Surrogate-model predictions for possibly hypothetical materials (not calculations)

At the ML-r²SCAN level, Mg3Y2In7 (#15) shows a plasma energy ħω_p of 4.2 eV.
At the ML-r²SCAN level, IrFe6Ca5 (#12) shows a plasma energy ħω_p of 2.0 eV.
At the ML-r²SCAN level, Y2RhIrGa (#44) shows a plasma energy ħω_p of 3.7 eV.
At the ML-r²SCAN level, SrCa4Sc (#123) shows a plasma energy ħω_p of 2.5 eV.
According to ML-r²SCAN, Pd6AgSb (#42) has a plasma energy ħω_p of 4.0 eV.
At the ML-r2SCAN+rVV10 level, NiGa5 (I4/mcm) shows a plasma energy ħω_p of 4.8 eV.
According to ML-r²SCAN, Au5Mg2Al2 (P-1) has a plasma energy ħω_p of 5.9 eV.
According to ML-r2SCAN, from the Fermi surface, HfSc4N4 (#87) has a mean intraband plasma frequency of 3.6 eV.
According to ML-r²SCAN, HfNb3Ga2C2 (#156) has a plasma energy ħω_p of 3.7 eV.
At the ML-r²SCAN level, V12GaSb2Ir (P4/mmm) shows a plasma energy ħω_p of 2.3 eV.
At the ML-r²SCAN level, MgFe2Ge2 (Amm2) shows a plasma energy ħω_p of 2.0 eV.
According to ML-r²SCAN, V8Ga4Sb3As9 (#115) has a plasma energy ħω_p of 1.6 eV.
According to ML-r²SCAN, ZrTi5Rh4 (P4/mmm) has a plasma energy ħω_p of 3.8 eV.
According to ML-r²SCAN, La4Ga6Al23 (#12) has a plasma energy ħω_p of 4.6 eV.
According to ML-r²SCAN, CoPd4Rh (#120) has a plasma energy ħω_p of 5.2 eV.
At the ML-r²SCAN level, BaNi2S4 (#129) shows a plasma energy ħω_p of 1.8 eV.
At the ML-r²SCAN level, GdAu2Ga2 (#129) shows a plasma energy ħω_p of 5.0 eV.
According to ML-r²SCAN, Zr4NiGa3 (#25) has a plasma energy ħω_p of 3.1 eV.
According to ML-r²SCAN, Sr3Li2Zn7Ga6Cu7 (#31) has a plasma energy ħω_p of 4.4 eV.
At the ML-r²SCAN level, SrRhZnAl2 (#123) shows a plasma energy ħω_p of 3.4 eV.
According to ML-r²SCAN, CePdGa3 (Cmcm) has a plasma energy ħω_p of 3.2 eV.
According to ML-r²SCAN, CsSr2Cr3Ni9Au9 (#5) has a plasma energy ħω_p of 2.2 eV.
At the ML-r²SCAN level, Sr5CaLaSc5Ir8 (#189) shows a plasma energy ħω_p of 2.4 eV.
At the ML-r²SCAN level, Ir9GaAs2 (#123) shows a plasma energy ħω_p of 3.5 eV.
According to ML-r²SCAN, Ca5RhAg4 (#123) has a plasma energy ħω_p of 5.1 eV.
At the ML-r²SCAN level, YScGa12Fe12 (#160) shows a plasma energy ħω_p of 2.2 eV.
According to ML-r²SCAN, Sc4Au5In (#123) has a plasma energy ħω_p of 4.6 eV.
According to ML-r²SCAN, Y5Mg4Zn (P4/mmm) has a plasma energy ħω_p of 3.0 eV.
According to ML-r²SCAN, SrGdAl9In9Ni6 (P6/m) has a plasma energy ħω_p of 3.2 eV.
According to ML-r²SCAN, Sc2Al2ZnAgPd2 (C2) has a plasma energy ħω_p of 4.1 eV.
According to ML-r2SCAN+rVV10, Y3Ti9GeSb3P8 (#71) has a plasma energy ħω_p of 2.6 eV.
At the ML-r2SCAN+rVV10 level, Ca2GaSn6Mo9Ir3 (#176) shows a plasma energy ħω_p of 2.0 eV.